Estimated by a model fitted to DFT

Q: What does estimated r2SCAN+rVV10 give for I4/mmm SrGa4(101) on R-3m PtCoO2(01-12)?
A: The work of separation per unit area is 2.13 J m-2.